ML-r²SCAN+rVV10 with HSE06 band edges predicts that F-43m BeS(110) on F-43m LiAlSi(110) has a barrier height for holes going from BeS to LiAlSi of -2.5 eV.

ML-r²SCAN+rVV10 with HSE06 band edges predicts that F-43m SiGe(110) on I4/mcm SrS2(112) has a barrier height for holes going from SiGe to SrS2 of 1.0 eV.

ML-r²SCAN+rVV10 with HSE06 band edges predicts that P-4m2 AlInP2(112) [zincblende (110)] on R-3c RhF3(10-14) has a barrier height for holes going from AlInP2 to RhF3 of 1.3 eV.

ML-r²SCAN+rVV10 with HSE06 band edges predicts that F-43m GaSb(100) on Pnma YCuS2(100) has a barrier height for holes going from GaSb to YCuS2 of 1.9 eV.